Estimates for ideal, clean interfaces

Within surrogate r²SCAN+rVV10, a cubic HfW2(110)/cubic V3Ge(110) stack is found to have an ideal work of separation of 5.92 J m⁻².
a cubic YNi2(100)/tetragonal HfO2(001) stack was studied in surrogate r²SCAN+rVV10 (remark: this method failed a lab check: work of separation), where its ideal work of separation equals 2.35 J m⁻².
a cubic YZn(110)/cubic TaRuSb(110) stack was studied in surrogate r²SCAN+rVV10 (remark: this method failed a lab check: work of separation), where its ideal work of separation equals 2.95 J m⁻².
Within surrogate r²SCAN+rVV10, Pmmn Cu3Al(001) on Fd-3m LuRh2(100) is found to have an ideal work of separation of 3.34 J m⁻².